ML estimates for materials that may not exist (not calculations)

ML-r²SCAN run on Ti-Sn-Mo compound Ti2SnMo (space group No. 225) finished: Im ε_inter at ħω = 3 eV = 22.2
ML-r²SCAN run on LaIr5P (space group P4/mmm) finished: Im ε_inter at ħω = 3 eV = 16.3